Surrogate-model predictions for real and hypothetical materials.

ML-r2SCAN run on orthorhombic Y2AgHg (Amm2, No. 38), (111) surface plane finished: r²SCAN ΔE_ads(O) = -3.0 eV
an ML model of the study of adsorption in HSE06+D4 (starting from r²SCAN+rVV10's structures) run on cubic CaO (Fm-3m, No. 225), (100) surface plane finished: energy of adsorption of CO from the D4-corrected HSE06 hybrid functional = -0.4 eV
ML-RPBE run on NbNiTe2 (P21/c), (010) surface finished: RPBE adsorption energy of CO = -0.3 eV
ML-RPBE run on Sc3AsTe3 (P21/m), (001) surface finished: DFT-RPBE adsorption energy E_ads of C = 3.9 eV
ML-r2SCAN run on orthorhombic Ho2TaNbNi5B6 (Amm2, No. 38), (015) surface plane finished: r²SCAN ΔE_ads(H) = -1.1 eV
an ML model of the study of adsorption in HSE06+D4 (starting from r²SCAN's structures) run on tetragonal SrLaIr4Ga4 (P4/mmm, No. 123), (100) surface plane finished: HSE06+D4 adsorption energy of hydrogen = -1.1 eV
ML-BEEF-vdW, on RPBE's structures run on monoclinic Ni3Zn8 (C2/m, No. 12), (111) surface plane finished: ΔE_CH3* (BEEF-vdW) = 0.9 eV
ML-r2SCAN run on orthorhombic CdSnP14 (Pnma, No. 62), (001) surface plane finished: r2SCAN-calculated adsorption energy E_ads for H2O = -0.4 eV
ML-RPBE run on tetragonal MgIn2Fe6Si2Ag9 (P4mm, No. 99), (100) surface plane finished: DFT-RPBE adsorption energy E_ads of Cl = -1.3 eV
an ML model of the study of adsorption in HSE06+D4 (starting from r²SCAN's structures) run on rhombohedral MgGaAsS (R3m, No. 160), (11-20) surface plane finished: HSE06+D4 adsorption energy of hydrogen = 0.8 eV
ML-RPBE run on tetragonal Ca4Cu2AuSb8 (I-42m, No. 121), (101) surface plane finished: DFT-RPBE adsorption energy E_ads of H = 0.0 eV
ML-RPBE run on trigonal Pd2Au7 (P-31m, No. 162), (10-12) surface plane finished: DFT-RPBE adsorption energy E_ads of H = 0.0 eV